Estimated by a model fitted to DFT

ML-estimated HSE06 gives a vacancy of O next to interstitial N in monoclinic HfO2 (P21/c) (remark: shallow levels aren't counted) a transition level above valence band (-1/-3) of 5.23 eV.
ML-HSE06 predicts that Fe on Ga's site next to Mo on Ga's site in beta-Ga2O3 (C2/m) (remark: shallow levels aren't counted) has a transition level above valence band (+1/0) of 3.05 eV.